Surrogate-model predictions for possibly hypothetical materials:

tetragonal Sc2Ru5AlB2 in P4/mbm
functional: ML-r2SCAN meta-GGA
predicted band gap: 0.00 eV

rhombohedral ZrTiCN in R3m
functional: ML-r2SCAN meta-GGA
predicted band gap: 0.00 eV

monoclinic Sr2Pt3Ga4Ge in Cc
functional: ML-r2SCAN meta-GGA
predicted band gap: 0.00 eV

orthorhombic ScNbInZn in Pmmm
functional: ML-r2SCAN meta-GGA
predicted band gap: 0.00 eV